Estimates, from a fitted model

fwiw the ML-estimated formation enthalpy of NaH2Cl3 is -1.19 eV/atom
fwiw the ML-estimated formation enthalpy of GeH4Mo2O10 is -1.69 eV/atom
fwiw the ML-estimated formation enthalpy of PO₂ is -2.12 eV/atom
fwiw the ML-estimated formation enthalpy of Ce₂CrN₃ is -1.47 eV/atom
fwiw the ML-estimated formation enthalpy of PtSm₂O₄ is -2.95 eV/atom
fwiw the ML-estimated formation enthalpy of Sn₃Co is -0.09 eV/atom
fwiw the ML-estimated formation enthalpy of TlKS is -0.85 eV/atom
fwiw the ML-estimated formation enthalpy of ScAg₃F₆ [P3̄1c] is -2.42 eV/atom
fwiw the ML-estimated formation enthalpy of MnTlCd₂Cl₇ is -1.35 eV/atom
fwiw the ML-estimated formation enthalpy of ordered SrI₂.₅Cl₁.₅ is -1.32 eV/atom